The room-temperature ML-estimated atomic volume of C6H4HgBr2N3 is 14.4 Å³ per atom.
The room-temperature ML-estimated band-gap energy of MgSbS3 is 2.49 eV.
The room-temperature ML-estimated bulk modulus B of NbBe5 is 170 GPa.
The room-temperature ML-estimated formation enthalpy of Rb2NaTbCl6 is -2.42 eV/atom.